Surrogate-model predictions

At the ML-r2SCAN level, Mn migration by the interstitial mechanism in SiC in P63mc (4H, charge -1) shows a migration barrier of 2.42 eV.